compound & functional & remark & result \\
\hline
Sb/InAlP2 (110) stack & ML-DFT (r2SCAN) & - & interface energy per unit area 0.61 J m-2 \\
Pt3Sn (111) on top of orthorhombic perovskite-structured SrSnO3 (001) & ML-r2SCAN+rVV10 with HSE06 band edges & - & φBn 0.85 eV \\
amorphous Zr59Ti41 oxide & ML-r2SCAN+rVV10 & a learned potential made the glass & ΔE_form -3.52 eV atom⁻¹ \\
bilayer of KC3F3O3 & ML-r2SCAN+rVV10 & this method failed a lab check & interfacial work of separation 0.170 J m-2 \\